Learned estimates of DFT results for possibly hypothetical materials (not first-principles results)

Formula	Space group	Functional	Shear elastic modulus [GPa]
tetragonal MgZnTe2	P-4m2, #115	ML-DFT-r2SCAN	17.9
orthorhombic Zr2As2PbO9	Pmc21, #26	ML-DFT-r2SCAN	39.8
Ca2AsI	R-3m	ML-r2SCAN+rVV10	23.2
orthorhombic NiMgP	Pnma, #62	ML-r2SCAN+rVV10	66